# ML estimates for known or invented materials (not calculations)

ML-DFT (r2SCAN) run on hexagonal ReCo3 in P-6m2, No. 187 finished: unscreened Drude plasma energy = 4.90 eV
ML-DFT (r2SCAN) run on orthorhombic Mg2PdPtAg4 in Amm2, No. 38 finished: elastic modulus c13 = 82 GPa
ML-DFT (r2SCAN) run on cubic MgTiRhAl in F-43m, No. 216 finished: ionic contribution to the dielectric constant = 15.5
ML-DFT (r2SCAN) run on tetragonal Fr2RbHg2F7 in I4/mmm, No. 139, at 300 K finished: κ_lat = 0.73 W/(m K)